Wherever a method is named below, the value is a machine-learned estimate of what it would give, not a calculation or measurement. Some random noise has been added.

For reference, the ML-estimated r²SCAN dopant segregation energy for Mn at an interstitial site at the interface between HfMo2 and Si(001) (remark: an idealized interface) is -2.3 eV.
Q: What is the ML-estimated r²SCAN separation energy per unit area (after relaxation, impurity kept on the side that minimizes the energy) for In(101)/sinoite-type Si2N2O(010) with 1.33 ML of S between film and substrate (remark: not checked against measurements)? A: 0.7 J m-2.
With the ML-estimated HSE functional, the binding energy (positive if they attract) (between neutral defects) for the carbon–palladium complex ($\mathrm{C_{O}}$–$\mathrm{Pd_{Zn}}$) in wurtzite ZnO (No. 186) works out to about 2.85 eV.
[ML-estimated r2SCAN+rVV10] The relaxed work of adhesion for the Sb(0001)-on-Mo-terminated A15-type Mo3Si(001) interface carrying 7.4e14 B atoms per square centimetre (remark: this method has passed no lab check, and failed one on pairs that react) is about 1.85 J m-2.
For the interfacial dopant segregation energy for a single Cr interstitial in the interfacial region of Ti3Rh5/Si(110) (remark: an idealized interface), the ML-estimated r²SCAN value is -2.63 eV.
[ML-estimated r2SCAN+rVV10] The work of separation (relaxed, with the impurity staying on whichever surface gives the lower energy) for a film of Mo(110) on Pd-terminated delafossite-type PdCoO2(0001) with H at 0.90 monolayer coverage at the interface (remark: this method has passed no lab check, and failed one on pairs that react) is about 3.9 J m-2.
